Q: What does ML-DFT (PBEsol) give for AsPtS (Pca21)?
A: The Young's modulus E is 116 GPa.

Task: estimate the ML-r2SCAN meta-GGA result for NO4Th3Yb8 (R-3m).
Answer: Young's modulus E 113 GPa

Task: estimate the ML-r2SCAN meta-GGA result for Hf3Rh2LaAl3 intermetallic (P-62m).
Answer: Young's modulus E 119 GPa

Q: What does ML-r2SCAN meta-GGA give for IO6PtRb (P1)?
A: The Young's modulus E is 64 GPa.